Estimated by a model fitted to DFT

At the ML-estimated HSE06 level, Nb on Ga's site next to W on Ga's site in zinc-blende GaAs (F-43m) shows an E_bind (neutral defects, energy cost of separating the pair) of 0.32 eV. According to ML-predicted HSE06, a nearest-neighbor Mn_i–Li_i pair in c-Si has an E_bind (EF at the CBM, energy cost of separating the pair) of 0.49 eV. At the ML-predicted HSE06 level, the complex formed by the vanadium interstitial and the Cu interstitial in 4H-SiC shows an E_bind (neutral defects, energy cost of separating the pair) of 1.52 eV. According to ML-estimated HSE06, a nearest-neighbor Be_i–V_Al pair in wurtzite AlN (P6_3mc, #186) has an E_bind (neutral defects, energy cost of separating the pair) of 8.42 eV. According to ML-estimated HSE06, Se on O's site next to Y on Hf's site in monoclinic HfO2 (P21/c) has an E_bind (neutral defects, energy cost of separating the pair) of 1.63 eV. According to ML-predicted HSE06, a nearest-neighbor N_i–Li_i pair in alpha-quartz SiO2 has an E_bind (Li_i^{+} + N_i^{-} ⇌ (Li_i-N_i)^{0}, energy cost of separating the pair) of 1.95 eV. According to estimated HSE06, a nearest-neighbor Li_i–Ti_Ga pair in beta-Ga2O3 (C2/m, #12) has an E_bind (neutral defects, energy cost of separating the pair) of 0.03 eV. At the estimated HSE06 level, a nearest-neighbor K_i–Cd_Ga pair in alpha-GaN shows an E_bind (Cd_Ga^{0} + K_i^{+} ⇌ (Cd_Ga-K_i)^{+}, energy cost of separating the pair) of 0.23 eV. According to ML-HSE06, Ba on Zr's site next to interstitial Na in monoclinic ZrO2 (P21/c) has an E_bind (neutral defects, energy cost of separating the pair) of 3.88 eV. According to estimated HSE06, C on O's site next to P on N's site in Si2N2O (Cmc21) has an E_bind (C_O^{+} + P_N^{+} ⇌ (C_O-P_N)^{2+}, energy cost of separating the pair) of 1.51 eV. At the ML-HSE06 level, a nearest-neighbor Sn_In–P_O pair in c-In2O3 shows an E_bind (P_O^{-} + Sn_In^{+} ⇌ (P_O-Sn_In)^{0}, energy cost of separating the pair) of 0.7 eV. At the ML-HSE06 level, a nearest-neighbor Si_Ge–Al_Ge pair in α-quartz GeO2 (P3_121, #152) shows an E_bind (EF at the CBM, energy cost of separating the pair) of -0.02 eV. At the ML-HSE06 level, a nearest-neighbor P_O–N_O pair in sapphire (Al2O3) shows an E_bind (EF at the CBM, energy cost of separating the pair) of -0.27 eV. At the ML-predicted HSE06 level, a nearest-neighbor V_C–In_C pair in cubic diamond (C) shows an E_bind (In_C^{0} + V_C^{+} ⇌ (In_C-V_C)^{+}, energy cost of separating the pair) of 9.5 eV. According to ML-estimated HSE06, a nearest-neighbor Sn_Si–As_Si pair in beta-Si3N4 (P6_3/m, #176) has an E_bind (As_Si^{-} + Sn_Si^{2-} ⇌ (As_Si-Sn_Si)^{3-}, energy cost of separating the pair) of -0.42 eV.